Estimates, from a fitted model

Columns: ML-estimated Debye temperature [kelvins]; ML-estimated formation enthalpy [eV/atom]
HoPtTe 218, -1.2
RuB0.6Si1.4 544, -0.41
WSi 491, -0.24
NiIn2Ru 276, -0.18
SrRhMg3 268, -0.26
LuAgBi 177, -0.51
ZrP0.87S1.13 407, -1.5
YbAl4Si2Rh 397, -0.62
GdInAg 212, -0.48
cubic Mn0.9Cu0.1 [I-43m] 413, -0.03
Ni5Si4H2O14 626, -2.1
Cs3Nd2B3O9 256, -2.9
K2Si2I2O 170, -1.2
Mg(FeSn)6 343, -0.05
Pb(InPt)2 174, -0.49
Nd2Ga9CoGe2 289, -0.45
CuH6Si4PO4 350, -1.1
LaGa0.03Ge2Au1.97 225, -0.59
CaLiSb 303, -1.0
Eu4Rh3H12 316, -0.65
C3Fe0.05Cr1.95Ho2 415, -0.45
SrMgGe0.1Sn0.9 272, -0.58
CaSn2Cu 254, -0.45
H1.8W0.2 264, 0.20
Si4C 754, 0.01
Si2Sb3 217, 0.03
TmNbTi 224, -0.04
Mn12Ru4Tb3 322, -0.19
AgGdMnTe3 171, -0.9
NbP4 484, -0.50
Al1.01Co0.4208Mn0.0742Ni0.495 525, -0.56
Y2Pt2O7 446, -2.3